Values estimated by a neural network for possibly hypothetical materials:

Task: estimate the ML-DFT (r2SCAN) result for the dilute limit of Pd doping in Ru (space group Fm-3m).
Answer: dissolution energy from the elemental solute 0.64 eV

Task: estimate the ML-r²SCAN+rVV10 result for the dilute limit of Pt doping in Bi (space group R-3m).
Answer: dissolution energy from the elemental solute 0.73 eV

Task: estimate the ML-DFT (r2SCAN) result for the dilute limit of Ru doping in Sn (space group I4_1/amd).
Answer: dissolution energy from the elemental solute 0.96 eV

Q: What does ML-DFT (r2SCAN) give for a dilute In solute in W (space group Im-3m)?
A: The dissolution energy from the elemental solute is 1.98 eV.

Q: What does ML-DFT (r2SCAN) give for the dilute limit of Sb doping in Fe (space group P6_3/mmc)?
A: The dissolution energy from the elemental solute is 0.67 eV.

Q: What does ML-DFT (r2SCAN) give for a dilute Hf solute in Y (space group P63/mmc)?
A: The dissolution energy from the elemental solute is 0.67 eV.

Q: What does ML-DFT (r2SCAN) give for the dilute limit of Au doping in alpha-Cr?
A: The dissolution energy from the elemental solute is 1.01 eV.